At the ML-r2SCAN+rVV10 with HSE06 band edges level, Cmcm TlI(010) on Fm-3m BaF2(110) shows a valence band offset (TlI relative to BaF2) of 3.91 eV. According to ML-r2SCAN+rVV10 with HSE06 band edges, triclinic Ca2V2O7(100) covered by cubic Cu2O(110), coincidence cell 2 has a valence band offset (Cu2O relative to Ca2V2O7) of 3.15 eV. According to ML-r2SCAN+rVV10 with HSE06 band edges, cubic NaBr(100) covered by hexagonal InN(0001)A, coincidence cell 2 has a valence band offset (InN relative to NaBr) of 1.73 eV. According to ML-r2SCAN+rVV10 with HSE06 band edges, orthorhombic InS(101) covered by trigonal SrMg2N2(0001) has a valence band offset (SrMg2N2 relative to InS) of 0.10 eV. At the ML-r2SCAN+rVV10 with HSE06 band edges level, tetragonal InGaAs2(100) [zincblende (110)] covered by orthorhombic GeAsSe(001) shows a valence band offset (GeAsSe relative to InGaAs2) of -1.14 eV. According to ML-r2SCAN+rVV10 with HSE06 band edges, rhombohedral RbIO3(11-20) covered by hexagonal GaS(0001) has a valence band offset (GaS relative to RbIO3) of 0.59 eV. According to ML-r2SCAN+rVV10 with HSE06 band edges, cubic ZnSe(100) covered by tetragonal SnO(001), coincidence cell 2 has a valence band offset (SnO relative to ZnSe) of 0.65 eV. At the ML-r2SCAN+rVV10 with HSE06 band edges level, tetragonal AgInS2(103) covered by hexagonal AlN(11-20) shows a valence band offset (AlN relative to AgInS2) of -1.26 eV. According to ML-r2SCAN+rVV10 with HSE06 band edges, orthorhombic HfGeTe4(010) covered by orthorhombic Ba3GeO(010) has a valence band offset (Ba3GeO relative to HfGeTe4) of 0.32 eV. At the ML-r2SCAN+rVV10 with HSE06 band edges level, cubic ZnSe(110) covered by tetragonal TlAlF4(001) shows a valence band offset (TlAlF4 relative to ZnSe) of -0.82 eV. According to ML-r2SCAN+rVV10 with HSE06 band edges, orthorhombic YScO3(110) covered by tetragonal Ba3In2O6(001), coincidence cell 4 has a valence band offset (Ba3In2O6 relative to YScO3) of 0.29 eV. At the ML-r2SCAN+rVV10 with HSE06 band edges level, trigonal BeF2(10-10) covered by cubic ScN(100) shows a valence band offset (ScN relative to BeF2) of 5.69 eV. At the ML-r2SCAN+rVV10 with HSE06 band edges level, trigonal SiO2(10-10) covered by tetragonal Cu2HgGeS4(103) shows a valence band offset (Cu2HgGeS4 relative to SiO2) of 3.60 eV. According to ML-r2SCAN+rVV10 with HSE06 band edges, C2/m HgCdO2(11-1) on P42/mnm GeO2(110) has a valence band offset (HgCdO2 relative to GeO2) of 1.61 eV. According to ML-r2SCAN+rVV10 with HSE06 band edges, Fm-3m NaF(100) on P-3m1 NiZn2As2(0001), fit 2 has a valence band offset (NaF relative to NiZn2As2) of -4.91 eV. According to ML-r2SCAN+rVV10 with HSE06 band edges, orthorhombic BiTaO4(010) covered by hexagonal AlN(11-20) has a valence band offset (AlN relative to BiTaO4) of 1.26 eV. At the ML-r2SCAN+rVV10 with HSE06 band edges level, tetragonal Ca4Sb2O(001) covered by rhombohedral MgPSe3(0001) shows a valence band offset (MgPSe3 relative to Ca4Sb2O) of -2.45 eV. At the ML-r2SCAN+rVV10 with HSE06 band edges level, monoclinic PbTi3O7(001) covered by cubic CaO(100) shows a valence band offset (CaO relative to PbTi3O7) of -0.37 eV. According to ML-r2SCAN+rVV10 with HSE06 band edges, hexagonal MoSe2(0001) covered by cubic K3AuO(110) has a valence band offset (K3AuO relative to MoSe2) of 0.62 eV. According to ML-r2SCAN+rVV10 with HSE06 band edges, cubic K3OI(100) covered by tetragonal Pb2ZrTiO6(100) [perovskite (110)], coincidence cell 2 has a valence band offset (Pb2ZrTiO6 relative to K3OI) of -0.29 eV. At the ML-r2SCAN+rVV10 with HSE06 band edges level, tetragonal AgAlS2(110) covered by orthorhombic MoO3(100) shows a valence band offset (MoO3 relative to AgAlS2) of -2.32 eV. At the ML-r2SCAN+rVV10 with HSE06 band edges level, orthorhombic Ag2SO4(011) covered by cubic FeSi(110) shows a valence band offset (FeSi relative to Ag2SO4) of 1.65 eV. According to ML-r2SCAN+rVV10 with HSE06 band edges, R-3c InF3(10-14) on P2/c MgWO4(010) has a valence band offset (InF3 relative to MgWO4) of -1.88 eV. At the ML-r2SCAN+rVV10 with HSE06 band edges level, P-3m1 MgI2(0001) on P63/mmc InGaO3(0001) shows a valence band offset (MgI2 relative to InGaO3) of 1.36 eV.